Properties predicted by machine learning for real and hypothetical materials:

According to ML-r2SCAN with HSE06's shift, amorphous boron silicon oxynitride (Si/(B+Si) = 0.4, N/(N+O) = 0.25) (remark: a learned potential made the glass; this method failed a lab check) has a predicted Tauc gap of 5.5 eV. According to ML-r2SCAN with HSE06's shift, a-Zr0.61Al0.39O1.8 (remark: a learned potential made the glass; this method failed a lab check) has a predicted Tauc gap of 5.3 eV. According to ML-r2SCAN with HSE06's shift, a-S0.79As0.21 (remark: a learned potential made the glass; this method failed a lab check) has a predicted Tauc gap of 2.3 eV. At the ML-r2SCAN with HSE06's shift level, a-Ta0.41Si0.33Zr0.26O2.21 (remark: a learned potential made the glass; this method failed a lab check) shows a predicted Tauc gap of 5.0 eV. According to ML-r2SCAN with HSE06's shift, amorphous Sb20Te75Se5 (remark: a learned potential made the glass; this method failed a lab check) has a predicted Tauc gap of 0.5 eV. According to ML-r2SCAN with HSE06's shift, a-Se0.74Ga0.26 (remark: a learned potential made the glass; this method failed a lab check) has a predicted Tauc gap of 1.4 eV. At the ML-r2SCAN with HSE06's shift level, a-As0.49Te0.41P0.1 (remark: a learned potential made the glass; this method failed a lab check) shows a predicted Tauc gap of 0.6 eV. According to ML-r2SCAN with HSE06's shift, a-S0.41Ge0.36W0.23 (remark: a learned potential made the glass; this method failed a lab check) has a predicted Tauc gap of 1.5 eV.